Machine-learning estimates for possibly hypothetical materials (not first-principles results)

1. amorphous Fe69Ta18W13: ML-r2SCAN meta-GGA (remark: a learned potential made the glass; the modulus is about 15% above a fully relaxed glass's) E 160 GPa
2. Ca2B(PO4)2 in C2/m, (310)-oriented surface, from the bulk band edges: ML-HSE06 hybrid DFT IP 7.47 eV
3. Ni4InAl in Pmc21: ML-r2SCAN meta-GGA Drude plasma frequency 3.19 eV
4. ZrTi2Si in I4/mmm: ML-r2SCAN meta-GGA shear modulus 56 GPa
5. junction between Si0.125Ge0.8125Sn0.0625 and Si1−xGex (x = 0.625), coherently strained to (001)-oriented Si0.25Ge0.75: ML-HSE06 + SOC (remark: this method failed a lab check) E_c(Si0.375Ge0.625) - E_c(Si0.125Ge0.8125Sn0.0625) -0.17 eV
6. junction between In0.4375Ga0.5625As0.625P0.375 and In0.375Al0.3125Ga0.3125P, coherently strained to (001)-oriented GaAs: ML-HSE06 + SOC (remark: this method failed a lab check) E_c(In0.375Al0.3125Ga0.3125P) - E_c(In0.4375Ga0.5625As0.625P0.375) 0.33 eV
7. MgV6CrO14 in P1: ML-r²SCAN+U formation energy from the elements -2.48 eV/atom
8. Cu2HgSiTe3Se in Cm: ML-r²SCAN+rVV10 static relative permittivity 16.9
9. junction between AlSb and GaAs1−xPx (x = 0.8125), coherently strained to (001)-oriented InP: ML-HSE06 + SOC (remark: this method failed a lab check) E_v(AlSb) - E_v(GaAs0.1875P0.8125) 0.42 eV
10. Al0.6875Ga0.3125As/Al0.4375Ga0.5625As0.9375Sb0.0625 on InP(110): ML-HSE06 + SOC (remark: this method failed a lab check) E_v(Al0.6875Ga0.3125As) - E_v(Al0.4375Ga0.5625As0.9375Sb0.0625) -0.21 eV
11. RuSn4 in P3121, (10-12)-oriented surface: ML-r2SCAN meta-GGA vacuum work function 4.31 eV
12. Sc2Pt2Ga in C2/c: ML-r2SCAN meta-GGA Drude plasma frequency 2.97 eV
13. amorphous Se74Mg26 oxynitride with 37% N: ML-r2SCAN meta-GGA (remark: a learned potential made the glass) formation energy per atom -1.31 eV/atom
14. C14H8ClNaB4 in P2/c: ML-r²SCAN+rVV10 hole mass 1.48 m0
15. CsMgGa11O18 in Pnma: ML-r2SCAN meta-GGA formation energy from the elements -2.12 eV/atom
16. P4/nmm ZrS(001) on R-3m Bi2Te3(0001): ML-r²SCAN+rVV10 with HSE06 band edges (remark: this method failed a lab check) n-type barrier height -0.96 eV